| crystal | space group | theory | hole mass (along c) [m_e] |
|---|---|---|---|
| InNbF<sub>5</sub> | Immm | ML-r2SCAN+rVV10 | 8 |